Properties predicted by machine learning for known or invented materials (not simulated directly):

When HfSiO4 covered by crystalline NbZrN2, interfacial oxygen 7 nm⁻² is calculated with ML-r2SCAN (remark: a learned potential made the glass), the work of adhesion W_ad for rigid separation is 3.06 J/m².

When Ir3Zr on amorphous ZrO2 is calculated with ML-r2SCAN (remark: a learned potential made the glass), the work of adhesion W_ad for rigid separation is 3.15 J/m².

When Al2O3 covered by Nb3Ta, interfacial oxygen 4.5 nm⁻² is calculated with ML-r2SCAN (remark: a learned potential made the glass), the work of adhesion W_ad for rigid separation is 2.44 J/m².

When Al2O3 covered by Ni3Sb is calculated with ML-r2SCAN (remark: a learned potential made the glass), the work of adhesion W_ad for rigid separation is 0.39 J/m².

When ZrO2 covered by crystalline V3Mo is calculated with ML-r2SCAN (remark: a learned potential made the glass), the work of adhesion W_ad for rigid separation is 3.73 J/m².

When HfSiO4 covered by crystalline CuRh is calculated with ML-r2SCAN (remark: a learned potential made the glass), the work of adhesion W_ad for rigid separation is 0.76 J/m².

We ran ML-r2SCAN on Al2O3 covered by Ga3Be, interfacial oxygen 2 nm⁻² (remark: a learned potential made the glass) and found that its work of adhesion W_ad for rigid separation is 1.94 J/m².

We ran ML-r2SCAN on ZrO2 covered by PtNi (remark: a learned potential made the glass) and found that its work of adhesion W_ad for rigid separation is 1.83 J/m².

When ZrO2 covered by GaY is calculated with ML-r2SCAN (remark: a learned potential made the glass), the work of adhesion W_ad for rigid separation is 3.56 J/m².

When ZrO2 covered by RhPt, interfacial oxygen 4.5 nm⁻² is calculated with ML-r2SCAN (remark: a learned potential made the glass), the work of adhesion W_ad for rigid separation is 2.11 J/m².

When SiO2 covered by Nb3In is calculated with ML-r2SCAN (remark: a learned potential made the glass), the work of adhesion W_ad for rigid separation is 0.65 J/m².

We ran ML-r2SCAN on crystalline HfVN2 on amorphous HfO2 with 4.5 O/nm² between them (remark: a learned potential made the glass) and found that its work of adhesion W_ad for rigid separation is 4.68 J/m².

We ran ML-r2SCAN on BaMg on amorphous HfO2 with 4.5 O/nm² between them (remark: a learned potential made the glass) and found that its work of adhesion W_ad for rigid separation is 2.91 J/m².

We ran ML-r2SCAN on HfO2 covered by Cd (remark: a learned potential made the glass) and found that its work of adhesion W_ad for rigid separation is 0.47 J/m².

When ZrO2 covered by RuV is calculated with ML-r2SCAN (remark: a learned potential made the glass), the work of adhesion W_ad for rigid separation is 2.99 J/m².

We ran ML-r2SCAN on SiO2 covered by Cd3Pt (remark: a learned potential made the glass) and found that its work of adhesion W_ad for rigid separation is 0.22 J/m².